Estimates from a network trained on simulations for real and hypothetical materials (not first-principles results):

Calculations on Y2PdAu3Al4 (P-4m2) with ML-DFT (r2SCAN) yield a crystal density of 8.56 g/cm^3.
Calculations on triclinic ScMoO2 (P-1, triclinic) with ML-DFT (r2SCAN) yield a crystal density of 5.59 g/cm^3.